Estimates for ideal, clean interfaces

With ML-estimated r2SCAN+rVV10, we obtain for Fm-3m NbN(100) on P63/mmc SrCuAs(0001) (remark: this method failed a lab check: work of separation) an ideal work of separation of 0.74 J m⁻².